Surrogate-model predictions for materials that may not exist.

When Hg2GeSnP4 (space group I-4, no. 82) is calculated with ML-DFT-r2SCAN, the static dielectric constant is 20.0.